Estimates, from a fitted model

Columns: ML-estimated indentation hardness [GPa]; ML-estimated average volume per atom [Å³]; ML-estimated Young's modulus [GPa]
Fe0.004As2Os0.076Ru0.89Pt0.03 | 9.7, 16.5, 253
Ti0.23Mo0.77C | 24.2, 10.4, 486
AlFe2Sc2 | 5.7, 16.5, 125
Mg6.67Si0.3Sn1.7 | 2.33, 23, 58
Sb0.4275Bi1.35In0.1425Pt [Pa-3] | 4.48, 24, 96
Bi8Na2Se13 | 0.87, 28, 46.6
MnGeS | 2.90, 17.9, 90